1. Li5Mg3Mn2O10 (P-1): ML-r2SCAN+U shifted to the HSE06 gap birefringence Δn at long wavelengths 0.45